Machine-learning estimates, not calculations

zircon-type HfSiO4, tantalum atom occupying a silicon site paired with a hydrogen interstitial by estimated HSE06 (remark: shallow levels aren't counted) → thermodynamic +2/0 level above the valence band 3.82 eV